formula, space group, system, method, result
Ac2TeSe, P63/mmc, (0001) surface, "ML-BEEF-vdW, on RPBE's structures", adsorption energy of H by BEEF-vdW -1.0 eV
YNb3C4, "Cmmm, orthorhombic", (201)-oriented surface, ML-r²SCAN, adsorption energy of F by r2SCAN -1.3 eV